Estimates for ideal, clean interfaces

According to ML-predicted r²SCAN+rVV10, P-3m1 Ta2C(10-10) on Fm-3m InTe(111) has an ideal work of separation of 2.5 J m⁻².
According to ML-predicted r²SCAN+rVV10, monoclinic HfO$_2$(111) deposited on BiOI(001) has an ideal work of separation of 0.26 J m⁻².
According to ML-predicted r²SCAN+rVV10, the interface between CoAl(110) and ZrO2-terminated BaZrO$_3$(001) (remark: this method failed a lab check: a work of adhesion's change between two substrates) has an ideal work of separation of 1.25 J m⁻².
According to ML-predicted r²SCAN+rVV10, Pb(001) on BaO(110) (rock salt structure) (remark: this method failed a lab check: a work of adhesion's change between two substrates) has an ideal work of separation of 0.76 J m⁻².
According to ML-predicted r²SCAN+rVV10, cubic NbN(100) deposited on PtS(001) (remark: this method failed a lab check: work of separation) has an ideal work of separation of 1.14 J m⁻².
According to ML-predicted r²SCAN+rVV10, YPo(100) deposited on Nb$_5$N$_6$(10$\bar{1}$0) has an ideal work of separation of 2.69 J m⁻².
At the ML-predicted r²SCAN+rVV10 level, R3m NiS(10-11) on P6/mmm TaB2(10-11) shows an ideal work of separation of 2.12 J m⁻².
At the ML-predicted r²SCAN+rVV10 level, Bi$_2$In$_4$S$_9$(100) deposited on AlGaAs$_2$(001) [zincblende (100)] shows an ideal work of separation of 0.49 J m⁻².
At the ML-predicted r²SCAN+rVV10 level, P42/m La2Pd2O5(100) on P-3m1 MgAl2C2(0001) shows an ideal work of separation of 1.31 J m⁻².
According to ML-predicted r²SCAN+rVV10, Fm-3m InTe(111) on P41212 SiO2(101) (remark: this method failed a lab check: work of separation) has an ideal work of separation of 1.62 J m⁻².
At the ML-predicted r²SCAN+rVV10 level, YGe(010) deposited on InTaO$_4$(110) (remark: this method failed a lab check: work of separation) shows an ideal work of separation of 2.47 J m⁻².
At the ML-predicted r²SCAN+rVV10 level, Co$_2$B(110) deposited on InP(110) (remark: this method failed a lab check: work of separation) shows an ideal work of separation of 3.05 J m⁻².
At the ML-predicted r²SCAN+rVV10 level, P4/nmm ThOS(001) on Fm-3m NaF(100) shows an ideal work of separation of 0.33 J m⁻².
At the ML-predicted r²SCAN+rVV10 level, Ta$_4$AlC$_3$(0001) deposited on CaSe(100) (remark: this method failed a lab check: work of separation) shows an ideal work of separation of 1.16 J m⁻².
According to ML-predicted r²SCAN+rVV10, Rh(100) deposited on SiO$_2$(001) (I$\bar{4}$2d) (remark: this method failed a lab check: work of separation) has an ideal work of separation of 2.02 J m⁻².
At the ML-predicted r²SCAN+rVV10 level, Mg$_3$NF$_3$(100) deposited on MgO(100) shows an ideal work of separation of 2.1 J m⁻².